Predictions of a model fitted to DFT for real and hypothetical materials

## Ba₂Ag₇Al₁₂ (P6̄)
ML-r2SCAN results
formation energy per atom: -0.15 eV/atom

## CaY₃C₆ (R3c)
ML-PBEsol results
room-temperature resistivity: 91 uOhm cm

## Sc6Co5Zn (P4/mmm)
ML-r2SCAN results
estimated band-gap energy: 0.00 eV

## LiInO₂(100) (Pna2₁)
ML-r2SCAN results
VBM depth below vacuum: 5.78 eV

## a-SiO₂/a-HfO₂ heterostructure with a ternary oxide interlayer of 50 cation% Gd and 50 cation% Yb
ML-r2SCAN results
remark: a learned potential made the glass; this method failed a lab check; the HfO2 is largely crystalline
gate threshold voltage shift: -0.374 V

## Ba3Nb2O2(PO4)4 (P-1), K on Ba's site
ML-HSE06 results
remark: further charges may be stable
transition level ε(0/−) measured from the VBM: 0.84 eV

## P6/mmm YCu5(10-10) on Fm-3m NaBr(100)
ML-r²SCAN+rVV10 with HSE06 band edges results
remark: this method failed a lab check
n-type Schottky barrier height: 1.20 eV

## amorphous Fe–Pb–W (77 at.% Fe, 14 at.% Pb and 9 at.% W)
ML-r2SCAN results
remark: a learned potential made the glass; the modulus is about 15% above a fully relaxed glass's
Young modulus: 103 GPa

## K₆CaO₄ (P6₃mc), N-on-O substitution (N_O)
an ML model of the study of a defect (r²SCAN+rVV10, against HSE06's band edges) results
remark: further charges may be stable
ΔHf of the defect at EF = E_VBM + Eg/2 in its most favorable growth limit: 2.22 eV

## In0.5Ga0.5P/AlAs on AlP(001)
ML-HSE06 with spin–orbit coupling results
remark: this method failed a lab check
conduction-band offset (AlAs minus In₀.₅Ga₀.₅P): -0.34 eV

## SrY₂ (Cmmm)
ML-r2SCAN results
room-temperature resistivity: 90 uOhm cm

## YAgTeS (P2₁)
ML-r²SCAN and r²SCAN+rVV10 results
electronic part of the relative permittivity (εel): 8.8

## InTaO4 (P2/c), In and Ta on each other's sites, charge: 0
ML-r2SCAN results
formation energy of a close antisite pair: 1.47 eV

## crystalline Ru₃Ti deposited on a-ZrO₂, with 2 interfacial O atoms per nm²
ML-r2SCAN results
remark: a learned potential made the glass
W_sep (unrelaxed): 3.38 J/m²

## Cu₃As(111) (I4̄3d)
ML-RPBE results
ΔE_H (RPBE): -0.30 eV

## a-SiO₂/a-HfO₂ heterostructure with a ternary oxide interlayer of 75 cation% La and 25 cation% Th
ML-r2SCAN results
remark: a learned potential made the glass; this method failed a lab check; the HfO2 is largely crystalline
gate threshold voltage shift: -0.577 V

## Mn₂FeSe₄ (C2/m)
ML-PBEsol with spin–orbit coupling results
room-temperature resistivity: 96 uOhm cm

## SnMo6Te6 (C2/m)
ML-r²SCAN+rVV10 results
estimated band-gap energy: 0.00 eV

## Ni(111) on Nb2C(01−12) (anti-CdI2 structure)
ML-r²SCAN+rVV10 results
remark: this method failed a lab check
work of separation (WoS): 3.91 J/m²

## V(110)/NaF(110) (rock salt structure) interface
ML-r²SCAN+rVV10 with HSE06 band edges results
n-type Schottky barrier height: 1.80 eV

## AsAlSe (Pnma), single As ↔ Se site swap, charge: 0
ML-r²SCAN+rVV10 results
formation energy of a close antisite pair: 0.88 eV

## TlFeS₂(100) (C2/m), from the bulk band edges
ML-r2SCAN results
VBM depth below vacuum: 5.46 eV

## Fe₆Mo₁₁As₂O₃₂ (P3m1)
ML-r²SCAN+U results
αV/3 at 300 K: 5.3 ×10⁻⁶ K⁻¹

## Mg₃WO₆ (P4̄2₁m)
ML-r2SCAN results
estimated band-gap energy: 3.33 eV

## LaSbCu₂O₂S₂ (P4mm)
ML-r2SCAN results
electron band mass: 0.34 m0

## Ti₂TaIn₂C₂ (R3̄m)
ML-HSE06 results
estimated band-gap energy: 0.00 eV

## BiAsSe₃ (R3m)
ML-r²SCAN and r²SCAN+rVV10 results
electronic part of the relative permittivity (εel): 22.0

## ZnAlSn (P4/nmm)
ML-r2SCAN results
remark: without LO-TO splitting
highest phonon wavenumber at q = 0 (without LO–TO splitting): 254 cm^-1

## fcc Al(111)
ML-r2SCAN results
r²SCAN adsorption energy of NH₃: -0.71 eV

## Li₂O₂ (Cmce)
ML-r2SCAN results
formation energy per atom: -1.49 eV/atom

## Zn₂SnS₄(001) (I4̄2m), from the bulk band edges
ML-r²SCAN+rVV10 results
VBM depth below vacuum: 6.03 eV

## Ba₀.₅Sr₀.₅TiO₃–KNbO₃ heterointerface, strained to PbSnO₃ (001)
an ML model of a dielectric-dependent hybrid with spin–orbit coupling results
remark: this method failed a lab check
valence-band offset (Ba₀.₅Sr₀.₅TiO₃ minus KNbO₃): 0.10 eV